* K2CdBr2Cl2 (I4/mmm): ML-r2SCAN + spin-orbit coupling SOC-induced spin-splitting parameter α (conduction band) 0.000 eV Å
* Li2SnCl6 (Fm-3m): ML-r2SCAN + spin-orbit coupling SOC-induced spin-splitting parameter α (conduction band) 0.000 eV Å
* Li2MoO3(TeO3) (P2_1/c): ML-r2SCAN + spin-orbit coupling SOC-induced spin-splitting parameter α (conduction band) 0.000 eV Å
* LiCrSnSb6S8 (P2_1/c): ML-r2SCAN + spin-orbit coupling SOC-induced spin-splitting parameter α (conduction band) 0.000 eV Å
* Rb2SrMgSb2 (Pmc21): ML-r2SCAN + spin-orbit coupling SOC-induced spin-splitting parameter α (conduction band) 0.120 eV Å
* N28H10F10 (P-1): ML-r2SCAN + spin-orbit coupling SOC-induced spin-splitting parameter α (conduction band) 0.000 eV Å
* FrK5I6 (C2/m): ML-r2SCAN + spin-orbit coupling SOC-induced spin-splitting parameter α (conduction band) 0.000 eV Å
* Ti2H9N5O7 (P-1): ML-r2SCAN + spin-orbit coupling SOC-induced spin-splitting parameter α (conduction band) 0.000 eV Å
* Ag2BaO2 (P-3m1): ML-r2SCAN + spin-orbit coupling SOC-induced spin-splitting parameter α (conduction band) 0.000 eV Å
* Sr2VGe2Mo3O16 (P-3m1): ML-r2SCAN + spin-orbit coupling SOC-induced spin-splitting parameter α (conduction band) 0.000 eV Å
* Y3ONPo2 (Pnma): ML-r2SCAN + spin-orbit coupling SOC-induced spin-splitting parameter α (conduction band) 0.000 eV Å
* FeOsTe4 (P2/m): ML-r2SCAN + spin-orbit coupling SOC-induced spin-splitting parameter α (conduction band) 0.000 eV Å
* La2TeO6 (P2_12_12_1): ML-r2SCAN + spin-orbit coupling SOC-induced spin-splitting parameter α (conduction band) 0.060 eV Å
* Ba3Sn3Ge2Se8 (Pmn2_1): ML-r2SCAN + spin-orbit coupling SOC-induced spin-splitting parameter α (conduction band) 0.367 eV Å
* AuGa2Te3Cl (Cm): ML-r2SCAN + spin-orbit coupling SOC-induced spin-splitting parameter α (conduction band) 0.769 eV Å
* Cs2Re3Se6 (C2/c): ML-r2SCAN + spin-orbit coupling SOC-induced spin-splitting parameter α (conduction band) 0.000 eV Å
* Ca2O(TeO4) (C2/m): ML-r2SCAN + spin-orbit coupling SOC-induced spin-splitting parameter α (conduction band) 0.000 eV Å
* Sr4HfS6 (R-3c): ML-r2SCAN + spin-orbit coupling SOC-induced spin-splitting parameter α (conduction band) 0.000 eV Å
* Rb2LiSc3S6 (R-3m): ML-r2SCAN + spin-orbit coupling SOC-induced spin-splitting parameter α (conduction band) 0.000 eV Å
* Ga2S5 (C2/m): ML-r2SCAN + spin-orbit coupling SOC-induced spin-splitting parameter α (conduction band) 0.000 eV Å
* VO(AsO4) (Pnma): ML-r2SCAN + spin-orbit coupling SOC-induced spin-splitting parameter α (conduction band) 0.000 eV Å
* PbAl2Se2S2 (Cccm): ML-r2SCAN + spin-orbit coupling SOC-induced spin-splitting parameter α (conduction band) 0.000 eV Å
* orthorhombic Sc2W3O12: ML-r2SCAN + spin-orbit coupling SOC-induced spin-splitting parameter α (conduction band) 0.000 eV Å
* In2Se5 (I4/m): ML-r2SCAN + spin-orbit coupling SOC-induced spin-splitting parameter α (conduction band) 0.000 eV Å
* CdAgSBr (R-3m): ML-r2SCAN + spin-orbit coupling SOC-induced spin-splitting parameter α (conduction band) 0.000 eV Å
* C16H20O2 (P2_1/c): ML-r2SCAN + spin-orbit coupling SOC-induced spin-splitting parameter α (conduction band) 0.000 eV Å
* B3P4RhN4O10 (I4_1/amd): ML-r2SCAN + spin-orbit coupling SOC-induced spin-splitting parameter α (conduction band) 0.000 eV Å
* K2Ra2BaO4 (Cm): ML-r2SCAN + spin-orbit coupling SOC-induced spin-splitting parameter α (conduction band) 0.082 eV Å
* Ca2RuH6 (P31m): ML-r2SCAN + spin-orbit coupling SOC-induced spin-splitting parameter α (conduction band) 0.087 eV Å
* Li2PdTeO6 (P-31c): ML-r2SCAN + spin-orbit coupling SOC-induced spin-splitting parameter α (conduction band) 0.000 eV Å
* PtK2F6 (P21/c): ML-r2SCAN + spin-orbit coupling SOC-induced spin-splitting parameter α (conduction band) 0.000 eV Å
* ZnBrCl (R3m): ML-r2SCAN + spin-orbit coupling SOC-induced spin-splitting parameter α (conduction band) 0.091 eV Å